Estimates, from a fitted model

ML-estimated band gap [eV]
CsAlS₃ (cesium aluminum sulfide): 3.17
Y₀.₅Sm₀.₅N (yttrium samarium nitride): 1.55
Ca2V2ZnO8: 3.08
Gd0.95Eu0.05H3O3: 5.68
Cs2CoSe2(H2O)2: 2.58
Cs₃Y₂I₈.₉₆Br₀.₀₄ (space group No. 167): 3.68
Mn₄Nb₁.₆Ta₀.₄O₉ (manganese niobium tantalum oxide): 2.84
LuIn₂F₉ (lutetium indium fluoride): 6.82
CuInS₁.₃₇Se₀.₆₃: 1.30
LiSrBiS₃ (lithium strontium bismuth sulfide) (space group No. 14): 1.47
CsSc₀.₆₈W₁.₃₂O₆ (cesium scandium tungsten oxide): 3.95
Cs4Hg0.98Zn0.02Se4HO0.5: 1.78
Sm₉Ta₃WS₂₃ (samarium tantalum tungsten sulfide): 1.26
GaAs₀.₄₁Sb₀.₅₉ (space group No. 216): 0.70
Tb₇S₆Cl₉ (space group No. 13): 3.52
Sc₃CdI₁₁ (scandium cadmium iodide): 2.67
Na₅SnP₀.₈₄As₂.₁₆ (space group No. 14): 0.96
gold(III) selenide (Au₂Se₃): 0.93
Pr₂TeO₁.₈₅S₀.₁₅: 2.45
Li₃SeClO₄: 5.72
Zr₀.₆₆Ta₀.₃₄O₂ (zirconium tantalum oxide) (space group No. 160): 2.03
Sr₂.₉₈Pb₀.₀₂HoRhO₆ (space group No. 167): 2.45
Sc₀.₉₆Al₀.₀₄F₃ (scandium aluminum fluoride) (space group No. 221): 9.20
TlSbSeS: 1.28
Cs₀.₈₅Tl₀.₁₅TbCdTe₃: 1.65
Cs₀.₇Rb₀.₃InTe₂ (cesium rubidium indium telluride): 1.90
K0.02Rb0.98ErO2: 5.57
Ru₀.₉₉Ir₀.₀₁S₁.₉₅ (ruthenium iridium sulfide): 1.38
KMg2Cd2As3: 0.93
Ti₀.₉₅Pt₀.₀₅Se₂ (titanium platinum selenide): 0.05
KN₁.₂C₁.₈: 5.58
AgScBi0.04Ti0.96S4: 0.91